Predictions of a model fitted to DFT for known or invented materials

| crystal | symmetry | method | reflectivity for light of wavelength 650 nm [%] |
|---|---|---|---|
| CaPtIn9 | P6_3/mmc | ML-r2SCAN | 75.4 |